Learned estimates of DFT results for materials that may not exist (not first-principles results):

With ML-DFT (r2SCAN), we obtain for Ti9Nb3Al2Mo4Ru3 in Pccm a Drude plasma energy ħΩ_p of 3.05 eV.

With ML-DFT (r2SCAN), we obtain for Mg7Ag in I4/mmm a Drude plasma energy ħΩ_p of 7.25 eV.